Estimates for ideal, clean interfaces

| Crystal | Theory | Remark | Work of separation [J/m²] |
|---|---|---|---|
| Cmce CoGe2(111) on Fm-3m Fe3Al(110) | ML-r2SCAN+rVV10 | - | 3.1 |
| PtS(101) (P42/mmc)/Lu2Ti2O7(110) (Fd-3m) interface | ML-r2SCAN+rVV10 | - | 0.6 |
| R-3c CaCO3(0001) on F-43m LiZnN(110) | ML-r2SCAN+rVV10 | - | 0.8 |
| SrSn(010) (Cmcm)/Nb2Se3(10-1) (P21/m) interface | ML-r2SCAN+rVV10 | - | 1 |
| C-ended W2C(110) (ζ-Fe2N structure)/Cd(0001) interface | ML-r2SCAN+rVV10 | this method has passed no lab check, and failed one on pairs that react | 1.7 |
| F-43m AlAs(110) on R-3m NaRhO2(0001) | ML-r2SCAN+rVV10 | - | 0.6 |
| Al(100) (Fm-3m)/VIr3(110) (Pm-3m) interface | ML-r2SCAN+rVV10 | - | 5.3 |
| Immm Rb2PtS2(011) on Pnma MoO3(100) | ML-r2SCAN+rVV10 | - | 0.6 |
| RbAu(110) (Pm-3m)/K3AuO(110) (Pm-3m) interface | ML-r2SCAN+rVV10 | - | 0.4 |
| Ni3N(0001) (P6322)/NbC(100) (Fm-3m) interface | ML-r2SCAN+rVV10 | - | 3.5 |
| Pm-3m Ca3SnO(100) on P42/mmc PtS(101) | ML-r2SCAN+rVV10 | - | 1.6 |
| P42/mnm CoF2(100) on Fd-3m Si(111) | ML-r2SCAN+rVV10 | - | 1.8 |